Machine-learning estimates, not calculations

When a single Se atom replacing Si next to a single B atom replacing Si in 4H-SiC (P63mc) is calculated with surrogate HSE06, the binding energy for B_Si(-1) + Se_Si(0) → B_Si–Se_Si(-1) is 0.26 eV. When Ag on Hf's site next to La on Hf's site in monoclinic HfO2 is calculated with ML-predicted HSE06, the energy lowering upon pairing, Ag_Hf(-2) + La_Hf(-1) → Ag_Hf–La_Hf(-3) is 0.09 eV. When Cd on In's site next to Si on P's site in zinc-blende InP is calculated with surrogate HSE06, the energy released by the reaction Cd_In(-1) + Si_P(-1) + h⁺ → Cd_In–Si_P(-1) is 0.06 eV. When the S-on-O substitution immediately neighbouring a single O interstitial in bixbyite In2O3 is calculated with ML-predicted HSE06, the association energy for S_O(+4) + O_i(+1) → S_O–O_i(+5) is 2.06 eV. We ran surrogate HSE06 on a single Si atom replacing Al in the first coordination shell of the K_i defect in alpha-Al2O3 (R-3c) and found that its binding energy in the neutral charge state is 3.04 eV. When the first-neighbour pair formed by a single O interstitial and Al substituting for Zr in monoclinic ZrO2 is calculated with surrogate HSE06, the equilibrium binding energy at mid-gap is 0.3 eV. We ran estimated HSE06 on Li on Ga's site next to W on Ga's site in β-Ga2O3 and found that its binding energy (positive if they attract) (between neutral defects) is 4.88 eV. We ran ML-estimated HSE06 on Cd on the Ga sublattice adjacent to Hf occupying one Ga site in wurtzite GaN and found that its binding energy (positive if they attract) (Cd_Ga(-1) + Hf_Ga(+1) → Cd_Ga–Hf_Ga(0)) is 0.56 eV. When an O_i interstitial beside a nitrogen atom at an interstitial site in α-quartz SiO2 is calculated with estimated HSE06, the fixed-charge binding energy for N_i(-1) + O_i(0) → N_i–O_i(-1) is 2.59 eV. When a complex of Br at an O site and Zn on the Zr site in Hf0.5Zr0.5O2 in hafnia's polar orthorhombic form, with Hf and Zr in alternate (001) planes is calculated with estimated HSE06, the binding energy (positive if they attract) (Br_O(+3) + Zn_Zr(0) → Br_O–Zn_Zr(+3)) is 1.96 eV. When Zn in place of one Ge atom paired with a Cr atom at an interstitial site in rutile GeO2 is calculated with ML-estimated HSE06, the charge-conserving binding energy for Zn_Ge(-2) + Cr_i(+2) → Zn_Ge–Cr_i(0) is 2.49 eV.